Estimates, from a fitted model

# ML-estimated band gap [eV]; ML-estimated volume modulus [gigapascals]; ML-estimated Debye temperature θ_D [K]; ML-estimated melting point [K]; ML-estimated volume per atom [Å³]
HoCrS2O: 1.3 110 360 1784 15.94
NiNaPO₄: 4.6 79 560 1481 11.08
Cs₃Sb₁.₆Bi₀.₄Cl₉: 2.8 14 150 889 33.2
ScNiSb₀.₃As₀.₇: 0.29 120 410 1695 16.68
Pr₀.₇La₀.₃H₃O₃: 5.3 62 360 949 9.92
Pd₂SSe₄Sn: 0.9 34 190 898 22.2
Zn₂Sn₃Se₈ (zinc tin selenide): 1.5 32 200 981 26.4
ZrSe₂.₈₂S₀.₁₈: 1.2 43 230 1422 23.6
La₂.₂₅Gd₀.₇₅CCl₅ (P1̄, No. 2): 2.3 48 240 1270 25.0
CrMgS₄ (chromium magnesium sulfide): 1.5 54 360 1196 19.66
Al2Te3O12 (Pbcn): 3.6 110 510 1328 11.52
AgMgP (silver magnesium phosphide): 0.8 76 320 1377 17.99
AsGa0.15Al0.85 (P-43m): 2.2 74 380 1707 22.6
EuYb0.5Cr0.5AgSe3: 1.1 56 190 1311 24.0
Ga₀.₉₉Co₀.₀₁Se (gallium cobalt selenide): 2.1 32 210 1231 24.3
SrSm₂O₄ (strontium samarium oxide): 5.0 110 390 2357 15.57